Estimated by a model fitted to DFT

ML-predicted HSE run on IGZO (InGaZnO₄) [P2/m, monoclinic], lithium–hydrogen defect pair (Li_Ga–Hᵢ), ordered arrangement of the alloy atoms finished: binding energy (positive if they attract) (between neutral defects) = 3.38 eV
estimated HSE run on α-tin monoxide, germanium–beryllium defect pair (Ge_Sn–Beᵢ) finished: binding energy (positive if they attract) (Ge_Sn(0) + Be_i(+2) → Ge_Sn–Be_i(+2)) = 0.21 eV
ML-HSE run on c-silicon, aluminum–sodium defect pair (Al_Si–Naᵢ) finished: binding energy (positive if they attract) (Fermi level at mid-gap) = 0.57 eV
estimated HSE run on alpha-quartz silica, selenium–tellurium defect pair (Se_O–Te_O) finished: binding energy (positive if they attract) (Se_O(0) + Te_O(0) → Se_O–Te_O(0)) = 0.36 eV
ML-HSE run on monoclinic zirconia [P2₁/c, monoclinic], lanthanum–tellurium defect pair (La_Zr–Te_O) finished: binding energy (positive if they attract) (La_Zr(-1) + Te_O(+4) → La_Zr–Te_O(+3)) = 1.45 eV
ML-estimated HSE run on cubic indium phosphide [F4̄3m, cubic], vacancy–nickel defect pair (v_P–Niᵢ) finished: binding energy (positive if they attract) (between neutral defects) = 1.02 eV
ML-predicted HSE run on zinc telluride (ZnTe) [F4̄3m, cubic], germanium–fluorine defect pair (Ge_Zn–Fᵢ) finished: binding energy (positive if they attract) (between neutral defects) = 1.05 eV
ML-estimated HSE run on beta-Si3N4 [P63/m], Na on Si's site next to interstitial H finished: binding energy (positive if they attract) (between neutral defects) = 4.92 eV
ML-HSE run on HZO (HfZrO₄) [Pc, monoclinic], lanthanum–vacancy defect pair (La_Zr–v_Zr), ordered arrangement of the alloy atoms finished: binding energy (positive if they attract) (Fermi level at mid-gap) = -0.14 eV
estimated HSE run on hafnon (hafnium silicate), germanium–nitrogen defect pair (Ge_Si–N_O) finished: binding energy (positive if they attract) (Ge_Si(-2) + N_O(-1) → Ge_Si–N_O(-3)) = -0.9 eV
ML-estimated HSE run on diamond-cubic germanium [Fd3̄m, cubic], vacancy–manganese defect pair (v_Ge–Mnᵢ) finished: binding energy (positive if they attract) (between neutral defects) = 2.86 eV
ML-estimated HSE run on h-boron nitride [P6₃/mmc, hexagonal], tin–zirconium defect pair (Sn_B–Zr_B) finished: binding energy (positive if they attract) (Sn_B(-1) + Zr_B(+1) → Sn_B–Zr_B(0)) = 1.71 eV